Surrogate-model predictions

We ran ML-estimated r2SCAN+rVV10 on Bi(0001) on SiO2(0001) (quartz structure) (remark: this method failed a lab check: a work of adhesion's change between two substrates) and found that its separation work is 0.22 J m-2.
We ran ML-estimated r2SCAN+rVV10 on Fm-3m CrN(100) with a P63/mmc MoSe2(0001) overlayer and found that its ideal work of separation (W_sep) is 0.72 J m-2.
When Fm-3m KH(110) on P4/nmm LaSF(001) is calculated with ML-estimated r2SCAN+rVV10, the ideal work of separation (W_sep) is 0.46 J m-2.
We ran ML-estimated r2SCAN+rVV10 on P-3m1 MgO2H2(0001) on R-3m Ca2Pt3O8(0001) and found that its ideal work of separation (W_sep) is 1.15 J m-2.